Estimates for ideal, clean interfaces

compound	method	remark	work of separation W_sep [J m-2]
F-43m ScPtSb(110) covered by Pm-3m YAg(100)	surrogate r2SCAN+rVV10	this method failed a lab check: work of separation	2.5
Al2SiO5(101) with a Rh(111) overlayer	surrogate r2SCAN+rVV10	this method failed a lab check: a work of adhesion's change between two substrates	1
Fm-3m VN(100) on P-4m2 InGaAs2(001) [zincblende (100)]	surrogate r2SCAN+rVV10	this method failed a lab check: work of separation	1.18
P63/mmc NiSb(0001) covered by Pnma ZrPtGe(001)	surrogate r2SCAN+rVV10	-	4.08
Fm-3m CaS(100) covered by Fm-3m ScS(100)	surrogate r2SCAN+rVV10	this method failed a lab check: work of separation	0.26
R-3m Sr3P2O8(01-12) covered by Fm-3m Au(100)	surrogate r2SCAN+rVV10	this method failed a lab check: work of separation	0.68
Fd-3m C(111) covered by R-3m NaHoS2(0001)	surrogate r2SCAN+rVV10	-	0.49
Pm-3m YAg(100) covered by Im-3m Li(110)	surrogate r2SCAN+rVV10	-	1.59
Cmc21 Bi2SiO5(110) covered by Fm-3m Ca(110)	surrogate r2SCAN+rVV10	this method failed a lab check: work of separation	2.74
P-4m2 CdZnTe2(001) [zincblende (100)] covered by P4/nmm CaHBr(001)	surrogate r2SCAN+rVV10	-	0.16
I4/mmm Rb2HgO2(001) covered by Fm-3m Rb2Se(111)	surrogate r2SCAN+rVV10	-	0.25
R-3c Fe2O3(0001) covered by P-3m1 Ge2Sb2Te5(0001)	surrogate r2SCAN+rVV10	-	0.53